Approximate values: calculated results with some random noise added.

Turning to Cr migration by the vacancy mechanism in Nb (Im-3m, bcc, on Nb's site, paired with a vacancy of Nb), the approximate r2SCAN impurity-vacancy binding energy (positive for attraction) amounts to 0.13 eV.
For V(Ti)-mediated Mo(Ti) diffusion in hcp titanium (#194), we find the approximate r2SCAN impurity-vacancy binding energy (positive for attraction) to be 0.16 eV.
Using approximate r2SCAN, we find that the impurity-vacancy binding energy (positive for attraction) for V(Ag)-mediated Mn(Ag) diffusion in fcc silver (#225) is 0.03 eV.
Evaluating the impurity-vacancy binding energy (positive for attraction) for V(Ag)-mediated Pt(Ag) diffusion in fcc silver (#225) with approximate r2SCAN gives -0.04 eV.
The impurity-vacancy binding energy (positive for attraction) obtained with approximate r2SCAN for V(Ti)-mediated Mn(Ti) diffusion in hcp titanium (#194) is 0.10 eV.
In the approximate r2SCAN description of V(W)-mediated Pt(W) diffusion in bcc tungsten (#229), the impurity-vacancy binding energy (positive for attraction) is 0.9 eV.
Within the approximate r2SCAN approximation, the impurity-vacancy binding energy (positive for attraction) for W migration by the vacancy mechanism in Pt (Fm-3m, fcc, on Pt's site, paired with a vacancy of Pt) takes the value about 0.07 eV.
The impurity-vacancy binding energy (positive for attraction) for V(Mo)-mediated Ni(Mo) diffusion in bcc molybdenum (#229), according to approximate r2SCAN, is about 0.24 eV.
Using approximate r2SCAN, we find that the impurity-vacancy binding energy (positive for attraction) for vacancy-mediated vanadium diffusion on the Ag sublattice in fcc silver (#225) is about 0.0 eV.
In the case of V(Nb)-mediated Ge(Nb) diffusion in bcc niobium (#229), the impurity-vacancy binding energy (positive for attraction) from approximate r2SCAN is about 0.49 eV.
Going by approximate r2SCAN, the impurity-vacancy binding energy (positive for attraction) for V(Ta)-mediated Nb(Ta) diffusion in bcc tantalum (#229) should be 0.0 eV.
